Surrogate-model predictions

With estimated HSE06, we obtain for a complex of a single Na atom replacing Hf and a single F atom replacing O at nearest-neighbour separation in monoclinic HfO2 (P21/c) (remark: shallow levels aren't counted) a (+1/0) level measured from the valence band maximum of 0.61 eV.